Estimated by a model fitted to DFT

Within surrogate HSE06, W on Hf's site next to W on Hf's site in ferroelectric orthorhombic HfO2 is found to have a complex binding energy, W_Hf(-3) + W_Hf(-3) → W_Hf–W_Hf(-6) of -0.42 eV.

An extra C atom between lattice sites paired with one Li atom in an interstitial position at nearest-neighbour distance in β-Ga2O3 was studied in ML-estimated HSE06, where its charge-conserving binding energy for C_i(0) + Li_i(+1) → C_i–Li_i(+1) equals 0.44 eV.